Machine-learning estimates, not calculations

formula; system; functional; binding energy (positive means attraction) for Pd_C[0] + Sc_Si[-1] → (Pd_C-Sc_Si)[-1] [eV]
4H-SiC; Sc_Si-Pd_C; ML-DFT-HSE06; 0.57